Estimates, from a fitted model

For each compound: ML-estimated elastic stiffness c_11 [GPa]; ML-estimated bulk modulus [GPa]; ML-estimated T_m [K]; ML-estimated total thermal conductivity [W/(cm K)]; ML-estimated Debye temperature θ_D [K]
BiSF: 92, 47.4, 940, 0.0126, 200
Gd2In3Cl15: 34.4, 20.4, 690, 0.0099, 180
Mn0.9Lu0.1Au4: 170, 141, 1300, 0.318, 180
Nb0.91W0.09: 262, 183, 2500, 0.380, 270
SiNi1.9Pt0.1O4: 319, 207, 1900, 0.064, 650
Cu0.96Ge0.04: 183, 142, 1200, 1.58, 340
Cs5Al2Cd3F17: 80, 44.9, 1100, 0.0108, 250
S7Ir2Bi2: 117, 70, 1300, 0.0328, 240
EuClI: 55, 33.2, 1000, 0.0086, 170
GdCr4Ga8: 182, 103, 1300, 0.070, 360
Tb3Y3Al2: 80, 52, 1300, 0.068, 220
PdRu2: 426, 264, 2000, 0.75, 450
SbS: 47.8, 26.8, 870, 0.0144, 200
Nd6Ti6Sb4O27: 193, 114, 1600, 0.0135, 420
CoCu: 208, 155, 1400, 1.06, 390
Cs0.4K0.6F: 57, 29.1, 1000, 0.0140, 240